Values estimated by a neural network for real and hypothetical materials (not calculations)

Within ML-HSE06, on the structure from r2SCAN+rVV10, BiPS [Pca2₁, No. 29] is found to have an electronic permittivity in HSE06 of 13.6.
Within ML-r2SCAN, Y₈CoNi₂ [C2/m, No. 12] is found to have a shear modulus of 22.2 GPa.
La₆Co₂Mg [Immm, No. 71] was studied in ML-r2SCAN, where its plasma frequency equals 1.80 eV.
The (1 1 0) facet of ScRhCu₂ [P4, No. 75] was studied in ML-r2SCAN, where its work function equals 3.93 eV.